Machine-learning estimates, not calculations

compound	method	remark	ideal work of separation [J m-2]
LaPb$_{3}$ (100)/dinickel boride (101) interface	ML-r2SCAN+rVV10	-	2.64
Os(0001) on N-ended TaN(11−21) (ε-TaN structure)	ML-r2SCAN+rVV10	this method has passed no lab check, and failed one on pairs that react	3.2